Estimates, from a fitted model

compound | ML-estimated band gap [electron-volts]
Ca1.98Ba0.02NI: 2.83
ZnO0.955P0.045: 3.20
ScCoO3 (scandium cobalt oxide): 1.72
LaLiGeS4: 3.18
Na2SnTe3 (sodium tin telluride) (space group C2/c, No. 15): 1.11
CrSeBr: 1.33
TlTaSe2O7: 4.12
Rb3Sb1.9Bi0.1Cl9: 2.76
ZnCl3: 4.60
PrMnAlPdS5: 1.31
Mg3(GeO3)3H2O: 5.41
Dy2Ce2S2Br2O11: 3.36
Sr0.95Ga0.05P (strontium gallium phosphide): 1.17
Cs3SeI: 3.54
Cs2AgICl2: 3.74
Ba6Tb2Pt4O17 (barium terbium platinum oxide): 2.08
Mg0.001TePb0.999: 0.30
Dy1.9Er0.1O3: 5.10
Sr3SbAs: 1.18
SrMgSi2N4 (space group Cmcm, No. 63): 4.61
In0.97Al0.03As (indium aluminum arsenide): 0.47
Ba5Br2O9Ta2 (space group P63/mmc, No. 194): 4.38
RbGeAl3O7: 6.02
Sr4Fe4Sb2O15: 2.14
Sr4Mg3Te3O8: 2.61
BaI4O12S: 3.82
GeSe1.8S0.2: 2.30
MoBi2Ca2Cu2O10: 2.03
Rb2AgBi0.95Sb0.05Cl6: 2.66
Ca2YReO6 (calcium yttrium rhenium oxide): 0.92
Ag2HgZr0.6Sn0.4O4: 2.26
Rb3Ta2SbPt5Se15: 1.21